Estimated by a model fitted to DFT

{"compound": "Ga2O3", "system": "W(i) in charge state 0, β-phase", "method": "estimated r2SCAN", "migration enthalpy [eV]": 1.14}
{"compound": "germanium", "system": "Cl atom at an interstitial site [-1]", "method": "ML-estimated r2SCAN", "hopping barrier for long-range diffusion [eV]": 1.21}
{"compound": "alpha-quartz SiO2", "space_group": "P3221", "system": "1NN complex of Sc substituting for Si with one P atom in place of a host Si atom", "method": "ML-HSE06", "pair binding energy at total charge +1 [eV]": 0.69}
{"compound": "monoclinic ZrO2", "system": "Nb on the Zr site beside Ba in place of one Zr atom", "method": "surrogate HSE06", "remark": "shallow levels aren't counted", "ε(-1/-2) measured down from the conduction band edge [eV]": 0.98}
{"compound": "sapphire (Al2O3)", "system": "one Ga atom in place of a host Al atom with a single P atom replacing O as its nearest neighbour", "method": "surrogate HSE06", "reaction energy gain for Ga_Al(0) + P_O(+5) → Ga_Al–P_O(+5) [eV]": 0.56}
{"compound": "orthorhombic Si2N2O", "system": "Cl at a site normally held by O paired with the Cu_i defect at nearest-neighbour distance", "method": "ML-HSE06", "remark": "shallow levels aren't counted", "E(0/-2) − E_VBM [eV]": 5.66}
{"compound": "cubic Y2O3", "space_group": "Ia-3", "system": "La on Y's site next to N on O's site", "method": "ML-predicted HSE06", "association energy for La_Y(0) + N_O(+4) → La_Y–N_O(+4) [eV]": 0.12}
{"compound": "h-BN", "space_group": "P63/mmc", "system": "Mg in place of one B atom next to a vacant N site", "method": "surrogate HSE06", "binding energy of the complex formed via Mg_B(0) + v_N(+1) → Mg_B–v_N(+1) [eV]": 3.79}
{"compound": "rutile GeO2", "space_group": "P42/mnm", "system": "Ge at a site normally held by O as a nearest neighbour of Nb on the Ge sublattice", "method": "ML-HSE06", "equilibrium binding energy at the valence band's top [eV]": -1.39}
{"compound": "4H-SiC", "system": "Ag_C substitutional defect adjacent to P on the C sublattice", "method": "ML-estimated HSE06", "remark": "shallow levels aren't counted", "+2/+1 charge-state transition energy above the VBM [eV]": 0.57}
{"compound": "rutile TiO2", "system": "nearest-neighbor pair of a Cl_i interstitial and Fe in place of one Ti atom", "method": "estimated HSE06", "binding energy for Fe_Ti(-1) + Cl_i(0) → Fe_Ti–Cl_i(-1) [eV]": 0.35}
{"compound": "litharge-type SnO", "system": "S_O-H_i pair", "method": "surrogate HSE06", "neutral binding energy [eV]": 0.15}
{"compound": "monoclinic HfO2", "space_group": "P21/c", "system": "Mn_Hf substitutional defect in the first coordination shell of Al at a site normally held by Hf", "method": "ML-HSE06", "remark": "shallow levels aren't counted", "transition level above valence band (+1/0) [eV]": 0.89}
{"compound": "wurtzite GaN", "system": "nearest-neighbor pair of a F_i interstitial and a Cl atom at an interstitial site", "method": "ML-HSE06", "remark": "shallow levels aren't counted", "transition level above valence band (-1/-2) [eV]": 3.03}
{"compound": "antiferrodistortive SrTiO3", "system": "Ge in place of one Ti atom next to a Mn atom occupying a Sr site", "method": "ML-estimated HSE06", "complex binding energy with E_F at the conduction band's bottom [eV]": -0.11}
{"compound": "zinc-blende ZnSe", "system": "O_Se-Sb_Zn pair", "method": "ML-estimated HSE06", "remark": "shallow levels aren't counted", "transition level below conduction band (0/-1) [eV]": 0.45}
{"compound": "YF3", "space_group": "Pnma", "system": "interstitial Cr in the +3 charge state, orthorhombic", "method": "surrogate r2SCAN", "activation energy for migration [eV]": 1.81}
{"compound": "2H-AlN", "system": "Zn on Al's site next to interstitial O", "method": "estimated HSE06", "remark": "shallow levels aren't counted", "-1/-3 transition level relative to the CBM (downward) [eV]": 1.92}
{"compound": "MgO", "system": "I_i [+1], rock-salt", "method": "ML-r2SCAN", "migration barrier [eV]": 1.76}
{"compound": "fluorite CaF2", "system": "Au_int in charge state -1", "method": "ML-estimated HSE06", "kinetic barrier to long-range diffusion [eV]": 1.01}
{"compound": "β-Si3N4", "space_group": "P63/m", "system": "vacancy left by a missing Si atom adjacent to the K interstitial", "method": "estimated HSE06", "complex binding energy for total charge -3 [eV]": 4.72}
{"compound": "bulk 2H-WS2", "system": "substitutional Re on the W site adjacent to the V_S defect", "method": "estimated HSE06", "binding energy (positive if they attract) (Re_W(0) + v_S(0) → Re_W–v_S(0)) [eV]": 0.86}
{"compound": "HfSiO4", "space_group": "I41/amd", "system": "first-neighbour pair formed by a single B atom replacing Hf and the S-on-O substitution", "method": "estimated HSE06", "fixed-charge binding energy for B_Hf(-1) + S_O(+4) → B_Hf–S_O(+3) [eV]": 5.09}
{"compound": "Hf0.5Zr0.5O2 in hafnia's polar orthorhombic form, with Hf and Zr in alternate (001) planes", "system": "Ta on Hf's site next to W on Hf's site", "method": "estimated HSE06", "binding energy (positive if they attract) (Ta_Hf(+1) + W_Hf(+1) → Ta_Hf–W_Hf(+2)) [eV]": 0.05}
{"compound": "silicon", "system": "Ni_i defect as a nearest neighbour of interstitial O", "method": "ML-estimated HSE06", "energy gain upon Ni_i(0) + O_i(0) → Ni_i–O_i(0) [eV]": 0.36}
{"compound": "wurtzite BeO", "space_group": "P63mc", "system": "one P atom in place of a host O atom as a nearest neighbour of Ga at a site normally held by O", "method": "ML-HSE06", "remark": "shallow levels aren't counted", "ε(-1/-2) measured down from the conduction band edge [eV]": 4.21}
{"compound": "molybdenite (MoS2)", "space_group": "P63/mmc", "system": "one N atom in an interstitial position paired with Ga at a site normally held by Mo at nearest-neighbour distance", "method": "estimated HSE06", "remark": "shallow levels aren't counted", "transition level above valence band (0/-1) [eV]": 0.23}
{"compound": "hexagonal La2O3", "system": "P substituting O and migrating via a O vacancy with charge +1", "method": "ML-predicted r2SCAN", "diffusion barrier [eV]": 1.62}
{"compound": "zinc-blende AlAs", "system": "complex of substitutional carbon on the arsenic sublattice and a Cu_i interstitial", "method": "ML-predicted HSE06", "binding energy for all-neutral constituents [eV]": 2.74}
{"compound": "CdTe", "system": "substitutional C on the Te sublattice diffusing with a Te vacancy [0], zinc-blende", "method": "surrogate r2SCAN", "rate-limiting migration barrier [eV]": 1.6}
{"compound": "LaAlO3", "system": "interstitial As atoms in charge state +3, rhombohedral", "method": "ML-estimated r2SCAN", "hopping barrier for long-range diffusion [eV]": 1.95}
{"compound": "zinc-blende GaAs", "system": "interstitial C next to interstitial Cr", "method": "ML-estimated HSE06", "complex binding energy with E_F at mid-gap [eV]": 1.04}